Formula & Theory & Shortest distance across [Å] \\
\hline
R-3m Ba3V2O8(01-12) on P42/mnm SnO2(110), fit 2 & ML-r2SCAN+rVV10 & 2.06 \\
F-43m CdSe(111)A covered by Fm-3m NdSe(100) & ML-r2SCAN+rVV10 & 2.94 \\
Pmn2_1 Cu2ZnSiS4(010) covered by I4/mmm TiAl3(101) & ML-r2SCAN+rVV10 & 2.32 \\
I4/mcm SrS2(100) covered by P6_3/mmc SrIn2P2(0001) & ML-r2SCAN+rVV10 & 2.50 \\
I-4 Cu2ZnSnS4(100) covered by F-43m ScNiSb(100) & ML-r2SCAN+rVV10 & 2.19 \\
P-4m2 Ga2AsP(001) [zincblende (100)] on P2/c InNbO4(11-1), fit 2 & ML-r2SCAN+rVV10 & 1.89 \\
I4/mmm Sr4P2O(001) covered by Pm-3m PrCd(111) & ML-r2SCAN+rVV10 & 2.85 \\
P21/m HfTe3(001) on Fm-3m SrF2(110), fit 2 & ML-r2SCAN+rVV10 & 3.42 \\
Fm-3m CeO2(111) covered by Fm-3m NaF(100) & ML-r2SCAN+rVV10 & 2.38 \\
F-43m SiC(110) covered by F-43m LiAlGe(110) & ML-r2SCAN+rVV10 & 2.02 \\
I4/mcm TlInTe2(110) covered by Pnma SrHfO3(001) & ML-r2SCAN+rVV10 & 2.57 \\
Fd-3m LaRu2(100) covered by I4/m Ga2Te5(121) & ML-r2SCAN+rVV10 & 2.48 \\